# Machine-learning estimates for materials that may not exist (not first-principles results)

When Mg₆RuBi₂ (P-62m) is calculated with ML-r2SCAN meta-GGA, the cohesive energy is 2.50 eV/atom.